Calculated results with some random noise added

approximate HSE06 predicts that the C–H complex (C_O–Hᵢ) in baddeleyite-type hafnium(IV) oxide has a transition level (+3/+1) above E_v of 2.54 eV.
approximate HSE06 gives a Si monovacancy in 4H-carborundum (remark: v_Si(-4) may not be converged; v_Si can rearrange into a lower defect) a transition level (-3/-4) above E_v of 2.84 eV.
approximate HSE06 predicts that Zn on Si's site next to interstitial C in diamond cubic Si (space group Fd-3m) (remark: Zn_Si–C_i can rearrange into a lower defect) has a double acceptor level (-1/-2) above E_v of 0.79 eV.
approximate HSE06 gives the H–H complex (Hᵢ–Hᵢ) in θ-aluminum(III) oxide (space group No. 12) a transition level (+2/0) above E_v of 3.24 eV.
approximate HSE06 gives the As–N complex (As_N–Nᵢ) in gallium mononitride (remark: As_N–N_i(+3) has rearranged away from the named sites) a transition level (+3/+1) above E_v of 0.73 eV.
approximate HSE06 predicts that the Be–C complex (Be_Al–C_N) in aluminium nitride (remark: Be_Al–C_N(+4) may not be converged) has a transition level (+4/0) above E_v of 0.78 eV.
approximate HSE06 predicts that B on C's site next to Ge on C's site in C (space group Fd-3m) has an acceptor level (0/-1) above E_v of 1.22 eV.
approximate HSE06 predicts that the N–Y complex (N_O–Y_Hf) in hafnium zirconate (space group No. 7) (alloy with ordered site occupancy) has a transition level (0/-2) above E_v of 1.89 eV.
approximate HSE06 gives a Ga monovacancy in monoclinic gallium sesquioxide (remark: v_Ga(+2) can rearrange into a lower defect; the host may rearrange around v_Ga(+2); v_Ga(+1) can rearrange into a lower defect; the host may rearrange around v_Ga(+1); v_Ga can rearrange into a lower defect) a double donor level (+2/+1) above E_v of 0.49 eV.
approximate HSE06 gives the Si–Ti complex (Si_Hf–Ti_Hf) in zircon-type hafnium(IV) silicate an acceptor level (0/-1) above E_v of 3.56 eV.
approximate HSE06 gives the Hf–Nb complex (Hf_Zr–Nb_Zr) in monoclinic zirconium(IV) oxide a donor level (+1/0) above E_v of 3.87 eV.
approximate HSE06 predicts that the Sn–vacancy complex (Sn_Ga–V_Ga) in gallium monoarsenide (remark: Sn_Ga–v_Ga can rearrange into a lower defect) has a double acceptor level (-1/-2) above E_v of 0.27 eV.
approximate HSE06 gives the Hf–Zr complex (Hf_La–Zr_La) in A-type lanthanum sesquioxide (remark: a level of Hf_La–Zr_La(-1) may be missing) a double acceptor level (-1/-2) above E_v of 5.3 eV.